# ML estimates for real and hypothetical materials (not simulated directly)

ML-r2SCAN predicts that tetragonal Rb₂CuPdF₆ (rubidium copper palladium fluoride) (space group I4/mmm) has a bulk modulus of 55 GPa.

ML-r2SCAN+rVV10 with HSE06 band edges predicts that α-Pt₂Si(112)/cubic CeO₂(110) (remark: this method failed a lab check) has an electron barrier of 0.80 eV.